compound & space group & system & theory & remark & result \\
\hline
beryllium(0001)/yttrium tantalate (010) interface & - & - & ML-r²SCAN+rVV10 & this method failed a lab check & interfacial cleavage energy 0.6 J m⁻² \\
amorphous As52Al37La11 oxide & - & - & ML-r²SCAN & a learned potential made the glass & formation energy per atom -2.6 eV per atom \\
Al1 Cs2 Li1 P2 & Ibam, orthorhombic & - & ML-r²SCAN & - & electron band mass 0.5 m0 \\
bilayer HfTe2 & - & - & ML-r²SCAN+rVV10 & this method failed a lab check & reversible work of separation per unit interface area 0.31 J m⁻² \\
Mn1 Mo1 O6 Sn1(01-11) slab & P321, trigonal & - & ML-r²SCAN & - & ionization potential 6.0 eV \\
interface of Pb0.5Ba0.5TiO3 with LaIn0.5Sc0.5O3 grown on Ba0.5Pb0.5SnO3(001) & - & - & an ML model of a dielectric-dependent hybrid + SOC & this method failed a lab check & conduction band discontinuity ΔEc (positive if higher in the second layer) 3.1 eV \\
Bi1 C2 In1 Sc4 & P-6m2, hexagonal & - & ML-r²SCAN & - & plasma frequency 4.4 eV \\
P1 S4 Sm1(100) slab & I4_1/acd, tetragonal & - & ML-r²SCAN+rVV10 & 4f levels left out & ionization potential 6.4 eV \\
NiAl(110) on Sc2Si2O7(111) (thortveitite structure) & - & - & ML-r²SCAN+rVV10 & this method failed a lab check & interfacial cleavage energy 0.8 J m⁻² \\
amorphous Te45As30Si25 & - & - & ML-r²SCAN+D3 & a learned potential made the glass & predicted Eg (without band tails) 1.3 eV \\
Ag7 Li3 Sn2(001) slab & Fmmm, orthorhombic & - & ML-r²SCAN & - & surface energy σ 0.7 J m⁻² \\
amorphous SnO2-Al2O3-HfO2 (molar ratio 76.6:14.3:9.1) & - & - & ML-r²SCAN & a learned potential made the glass & static dielectric constant 14 \\
ordered Ta1.8Nb0.2O5 & I-4, tetragonal & N_O defect & ML-r²SCAN with HSE06 band edges & further charges may be stable & (0/−) CTL above the VBM 1.6 eV \\
amorphous W67Hf33 oxide & - & - & ML-r²SCAN+rVV10 & a learned potential made the glass & mass density 6.2 g cm⁻³ \\
Cu2 Y1 & Imma, orthorhombic & - & ML-PBEsol & - & resistivity ρ at 300 K 29 μΩ·cm \\
In0.6875Ga0.3125Sb/In0.875Al0.125As0.875Sb0.125 on In0.5Al0.5As0.25Sb0.75(001) & - & - & ML-HSE06 + SOC & this method failed a lab check & conduction band discontinuity ΔEc (positive if higher in the second layer) -0.5 eV \\
Al1 O6 Pa1 Pb2 & R3, rhombohedral & - & ML-r²SCAN & - & electron band mass 11 m0 \\
antimony(0001)/C-terminated Ti3AlC(111) interface & - & - & ML-r²SCAN+rVV10 & this method failed a lab check & interfacial cleavage energy 1.4 J m⁻² \\
Gd1 Hf4 N3 Sn2 & R-3m, rhombohedral & - & ML-r²SCAN & - & predicted band-gap energy 0.0 eV \\
Pm-3m LaB6(111) on Fd-3m ZnGa2O4(100) & - & - & ML-r²SCAN+rVV10 with HSE06 band edges & this method failed a lab check & barrier height ΦBn 0.5 eV \\
interface of YLuO3 with silver niobate grown on PbTiO3(001) & - & - & an ML model of a dielectric-dependent hybrid + SOC & this method failed a lab check & conduction band discontinuity ΔEc (positive if higher in the second layer) -3.8 eV \\
amorphous Ge18Sb13Te69 & - & - & ML-r²SCAN with HSE06's shift & a learned potential made the glass; this method failed a lab check & predicted Tauc gap energy ET 0.5 eV \\
C2 La1 V3(010) slab & Cmcm, orthorhombic & - & ML-r²SCAN & - & surface energy σ 1.4 J m⁻² \\
Ge1 N2 S1 Sr6(120) slab & Pmn2_1, orthorhombic & - & ML-r²SCAN & - & surface energy σ 0.7 J m⁻² \\